According to ML-r2SCAN meta-GGA, PtNb4Ta5 [P4/mmm] has an estimated bandgap energy of 0.00 eV.
According to ML-r2SCAN meta-GGA, OsSn3 [P4_2/mmc] has a ħω_p of 3.38 eV.
At the ML-r2SCAN and r2SCAN+rVV10 level, NbRb2Se3 [P-1] shows a static relative permittivity of 7.2.
At the ML-r2SCAN meta-GGA level, Zn3K [R-3m] (remark: without LO-TO splitting) shows a maximum zone-center phonon frequency (no LO-TO splitting) of 223 cm⁻¹.